Au1 Dy1 Sn1 in P6_3mc
functional: ML-r2SCAN
L*: 80

Dy4Se7 in Pc
functional: ML-r2SCAN
volume-normalised absorption cross-section of a small spherical particle in water over 400–700 nm: 7.8 μm²/μm³

Rh5 Zr1 in Pmm2
functional: ML-r2SCAN
resistivity–mean free path product along the worst axis: 14 ×10⁻¹⁶ Ω m²

Bi2 In1 Pt3 Ra2 in I-4m2
functional: ML-r²SCAN+rVV10
calculated density: 11 g/cm^3

xifengite (Fe5Si3)
functional: ML-r2SCAN
resistivity–mean free path product along the worst axis: 40 ×10⁻¹⁶ Ω m²

Ba3 Mn1 O5 in I4/mcm, for T = 300 K
functional: ML-r²SCAN+rVV10
percentage of κ_lat carried by phonon coherences: 28

As1 Ga1 S2 Se2 in P1
functional: ML-r²SCAN+rVV10 shifted to the HSE06 gap
absorption coefficient at 589 nm from direct transitions: 0 per μm

Bi3 Co6 O21 Pa1 in P3m1
functional: ML-r²SCAN+rVV10
maximum on-site magnetic moment: 1.1 Bohr magnetons